film of P63/mmc Ti2GaN (0001) on P63mc CdSe (11-20) by ML-r2SCAN+rVV10 with HSE06 band edges (remark: this method failed a lab check) → electron barrier -0.4 eV
YHfSnPt9 (P4/mmm) by ML-r²SCAN → plasma frequency 3.0 eV
KCaBO3 (C2/c) by ML-GGA-PBEsol → predicted band gap 3.8 eV
(01-12)-oriented PtZr2 surface (R-3m) by ML-r²SCAN → work function 3.6 eV
Zr3RhAlIn3 (P-6) by ML-r²SCAN → bulk modulus 111 GPa
YSF (yttrium fluorosulfide) (P4/nmm), substitutional Cl on the S site, in the growth that favours it most by ML-r2SCAN with HSE06 band edges (remark: further charges may be stable) → formation energy with Fermi level in mid gap -1.1 eV
(-112)-oriented Ba3Y2CrH2O8 surface (P1) by ML-RPBE → adsorption energy of C by RPBE 3.7 eV
(010)-oriented TaFeIr10 surface (Pc) by ML-r²SCAN → work function 5.2 eV
(11-20)-oriented Sc5Sn3 surface (P63/mcm) by ML-r²SCAN → work function 4.1 eV
Ba3YAs3 (C2/c) by ML-r2SCAN+rVV10 → hole mass 0.8 m_e
In5Fe2Co3As10O40 (Cc) by ML-r2SCAN+U → energy of formation -1.5 eV per atom
crystalline MoNbN2 on an amorphous ZrO2 substrate by ML-r²SCAN (remark: a learned potential made the glass; this method failed a lab check) → effective work function 3.7 eV
Ga5P3Se3 (Pmm2), As on Ga's site by ML-HSE (remark: further charges may be stable) → transition level above valence band (0/-1) 1.3 eV
(210)-oriented GaNb3N6 surface (Pnma) by ML-r²SCAN → surface energy 1.1 J/m²
Ni (111) coating on Mo-terminated tungsten carbide-structured MoC (0001) by ML-r2SCAN+rVV10 (remark: this method failed a lab check) → work of separation 5.0 J/m²
Sc3LaO7 (Cmcm) by ML-r²SCAN → electronic permittivity 5.3